Output of a DFT surrogate for possibly hypothetical materials (not first-principles results)

Task: estimate the ML-r²SCAN+rVV10 result for melt-quenched amorphous antimony-boron-selenium-sulfur (11 at.% Sb, 39 at.% B, 14 at.% Se and 36 at.% S) (remark: a learned potential made the glass).
Answer: ΔE$_{form}$ -0.37 eV per atom

Q: What does ML-r²SCAN+rVV10 give for Va$_{Te}^{0}$ in InAlTe$_{2}$ (indium aluminum telluride) [#140] (tellurium chemical potential at its upper limit)?
A: The E$_{form}$ is 2.63 eV.

Task: estimate the ML-DFT (r2SCAN) result for Ta$_{2}$(CrO$_{4}$)$_{3}$ [#15] (remark: without LO-TO splitting).
Answer: top zone-centre optical mode 1012 1/cm

Task: estimate the ML-r²SCAN+rVV10 result for HZnF$_{3}$ [#4].
Answer: formation energy per atom -2.24 eV per atom

Q: What does ML-r²SCAN+rVV10 with HSE06 band edges give for InGaSb$_{2}$ (100) [zincblende (110)]/CuGaS$_{2}$ (101)?
A: The E$_{v}$(InGaSb$_{2}$) - E$_{v}$(CuGaS$_{2}$) is 0.93 eV.

Q: What does ML-DFT (r2SCAN) give for VSn$_{2}$ on a F-terminated diamond (111) substrate?
A: The interfacial energy is -4.50 J m⁻².

Q: What does ML-DFT (r2SCAN) give for melt-quenched amorphous Te$_{22.8}$Al$_{10}$Si$_{5.8}$O$_{39.9}$N$_{21.5}$ (remark: a learned potential made the glass)?
A: The static relative permittivity is 14.8.

Task: estimate the ML-DFT (r2SCAN) result for the (01-13) surface of Y2O2Te [P-3m1].
Answer: specific surface energy 0.67 J m⁻²

Q: What does ML-HSE06 + spin-orbit coupling give for the Hg$_{x}$Mg$_{1-x}$S (x = 0.6875)–In$_{x}$Al$_{1-x}$P (x = 0.25) heterointerface, coherently strained to (001)-oriented GaAs (remark: this method failed a lab check)?
A: The E$_{v}$(Hg$_{0.6875}$Mg$_{0.3125}$S) - E$_{v}$(In$_{0.25}$Al$_{0.75}$P) is -0.24 eV.

Task: estimate the ML-DFT (r2SCAN) result for the (310) filled skutterudite SrRu$_{4}$P$_{12}$ surface.
Answer: specific surface energy 1.40 J m⁻²

Q: What does ML-DFT (r2SCAN) give for melt-quenched amorphous aluminum-germanium-arsenic-selenium (19 at.% Al, 39 at.% Ge, 20 at.% As and 22 at.% Se) (remark: a learned potential made the glass)?
A: The static relative permittivity is 16.9.

Task: estimate the ML-hybrid DFT (HSE06) result for Ba$_{5}$Mn$_{3}$O$_{12}$Cl [#201].
Answer: estimated energy band gap 3.57 eV